amorphous platinum-cobalt-nitrogen-hydrogen (71 at.% Pt, 6 at.% Co, 20 at.% N and 3 at.% H, ρ = 2.494 g/cm³) by ML-DFT-r2SCAN (remark: a learned potential made the glass) -> low-frequency dielectric constant 17
amorphous In58Sn32Si10 oxide by ML-DFT-r2SCAN (remark: a learned potential made the glass) -> low-frequency dielectric constant 15